Values estimated by a neural network for possibly hypothetical materials (not simulated directly):

formula & space group & case & theory & remark & result \\
\hline
a-Ca$_{41.5}$Si$_{5.7}$O$_{52.8}$ & - & - & ML-r2SCAN+rVV10 & a learned potential made the glass & formation energy -3.1 eV/atom \\
monoclinic KSrTaS$_{4}$ & No. 11 & point defect Mg$_{\mathrm{Ta}}$ & ML-HSE06 hybrid DFT & further charges may be stable & transition level above valence band (0/-1) 1.4 eV \\
hexagonal SrPt$_{3}$Zn$_{2}$ (0001) & No. 191 & - & ML-r2SCAN meta-GGA & - & work function 3.8 eV \\
orthorhombic Sc$_{5}$Ge$_{2}$Se$_{2}$ & No. 64 & - & ML-r2SCAN meta-GGA & - & phonon-limited resistivity at 300 K 119 μΩ cm \\